Predictions of a model fitted to DFT.

[ML-r2SCAN0] Ba2HfO4 (P4_2/ncm): electronic contribution to the dielectric constant = 3.69
[ML-DFT-HSE06] Ga2Te3 (P6_1): electronic contribution to the dielectric constant = 8.9
[ML-r2SCANh] TlAl2As3 (Cc): electronic contribution to the dielectric constant = 10.1
[ML-DFT-HSE06] Hf2O3(SO4) (Pmn2_1): electronic contribution to the dielectric constant = 3.16
[ML-DFT-r2SCAN] YTaO4 (I41/a): electronic contribution to the dielectric constant = 4.21
[ML-DFT-HSE06] AgCo2O4 (Cm): electronic contribution to the dielectric constant = 9.6
[ML-DFT-r2SCAN] ZrTa2O7 (Ima2): electronic contribution to the dielectric constant = 4.91
[ML-HSE06, on the structure from r2SCAN+U] Sr2PuRuO6 (P21/c): HSE06 electronic dielectric constant = 5.91
[ML-DFT-r2SCAN] Ba2Gd8Hf6Ta2O31 (P1): electronic contribution to the dielectric constant = 4.39
[ML-DFT-HSE06] BaZrUO6 (P-31c): electronic contribution to the dielectric constant = 3.56
[ML-DFT-HSE06] InWO4 (P2_1/c): electronic contribution to the dielectric constant = 6.25
[ML-DFT-r2SCAN] Li4MgSn2HgS8 (Pnma): electronic contribution to the dielectric constant = 4.68
[ML-DFT-r2SCAN] Si6Bi12As6S35 (C2/c): r2SCAN high-frequency relative permittivity = 8.1
[ML-DFT-r2SCAN] K2NpF6 (Immm): electronic contribution to the dielectric constant = 2.28
[ML-DFT-HSE06] Sr16ZnCd7Sb8As8 (Pm): electronic contribution to the dielectric constant = 9.5
[ML-DFT-HSE06] Bi7GaSb8O32 (C2): electronic contribution to the dielectric constant = 4.58
[ML-r2SCAN+U and HSE06] Cu2GeO3 (Pnma): electronic contribution to the dielectric constant = 4.52
[ML-DFT-HSE06] PbMnF8 (C2/m): electronic contribution to the dielectric constant = 2.65
[ML-DFT-HSE06] BaLaGaO4 (P2_12_12_1): electronic contribution to the dielectric constant = 3.81
[ML-DFT-r2SCAN] Ba3Sr3P4O16 (I-4c2): r2SCAN high-frequency relative permittivity = 2.85
[ML-DFT-HSE06] Ag3BS3 (R3c): electronic contribution to the dielectric constant = 5.76
[ML-DFT-HSE06] GeF2 (P2_12_12_1): electronic contribution to the dielectric constant = 2.87
[ML-DFT-r2SCAN] Hf2ZrO6 (P-31m): r2SCAN high-frequency relative permittivity = 4.62
[ML-DFT-r2SCAN] C7H5ClN4 (R3c): r2SCAN high-frequency relative permittivity = 2.77